crystal; space group; method; estimated electronic band gap [eV]
TaNb2W; P4/mmm; ML-revTPSS; 0.00